Th3AlSi3Sn2 in Pba2
functional: ML-r²SCAN
solar-weighted absorptance of an optically thick sample: 40 %